Calculated results with some random noise added

crystal, space group, case, theory, result
alpha-Al₂O₃, -, hydrogen interstitial paired with substitutional calcium on the aluminum site, approximate HSE06, E(+/0) - E_VBM 0.53 eV
monoclinic HfO2, P21/c, Ca on Hf's site next to Zr on Hf's site, approximate HSE06, "E_b (Ca_Hf (q = -2) + Zr_Hf (q = 0) ⇌ (Ca_Hf-Zr_Hf) (q = -2), energy released on pairing) 0.1 eV"